Compound & Theory & Interface energy [J/m²] \\
\hline
HfRh3 on 6H-SiC(0001) & ML-r2SCAN & 0.90 \\
ErS in contact with H-terminated diamond(001) & ML-r2SCAN & 0.86 \\
HfN in contact with 4H-SiC(0001) & ML-r2SCAN & 0.67 \\
GdSi2 on SiGe(110) & ML-r2SCAN & 0.56 \\